Formula; Space group; Method; Remark; Result
AgAsS2; C2/c; ML-DFT-HSE06; -; predicted band gap 2.23 eV
amorphous Si0.67Ge0.17Mg0.16O1.84; -; ML-r2SCAN+rVV10; a learned potential made the glass; formation energy -2.73 eV/atom
amorphous LaCaOxNy (La:Ca = 65:35, O:N = 85:15); -; ML-r2SCAN+rVV10; a learned potential made the glass; density 5.22 g/cm³
Ca2SiC2; P42/mbc; ML-DFT-r2SCAN; -; shear modulus 50 GPa
LuSeO5H; P21/c; ML-DFT-HSE06; -; predicted band gap 5.82 eV
4H-SiC/a-Y0.7Si0.3O1.65 interface; -; ML-r2SCAN with hybrid band edges; "a learned potential made the glass; this method failed a lab check"; electron barrier 1.03 eV
hexagonal SrIn2P2(0001) covered by rhombohedral RbLaO2(10-14); -; ML-r2SCAN+rVV10 with HSE06 band edges; -; valence offset (film less substrate) -2.43 eV
NiCu2O3; Aea2; ML-r2SCAN+U and HSE06; -; electronic permittivity 5.62